Estimated by a model fitted to DFT

Formula & Method & Remark & Work per unit area to separate the interface into two free surfaces [J/m²] \\
\hline
Fm-3m Pd(111) on R-3 La4Ti3O12(0001) & surrogate r2SCAN+rVV10 & this method failed a lab check: work of separation & 1.32 \\
cubic ZrO₂(111) on top of KLaTe₂(0001) & surrogate r2SCAN+rVV10 & - & 0.24 \\
PtCoO₂(01-12) on top of Rh(100) & surrogate r2SCAN+rVV10 & - & 3.02 \\
Cmcm LaRh(010) on Pm-3m KTaO3(110) & surrogate r2SCAN+rVV10 & this method failed a lab check: work of separation & 1.3 \\
CoGa(110) on top of Sb₂Se₃(100) & surrogate r2SCAN+rVV10 & this method failed a lab check: work of separation & 0.9 \\
Cr(110) on top of Fe₃C(110) & surrogate r2SCAN+rVV10 & - & 4.38 \\
I4/m Ta4N5(001) on Fm-3m SrS(100) & surrogate r2SCAN+rVV10 & this method failed a lab check: work of separation & 0.88 \\
Hf₂Te(001) on top of ZrGe₂(001) & surrogate r2SCAN+rVV10 & - & 1.73 \\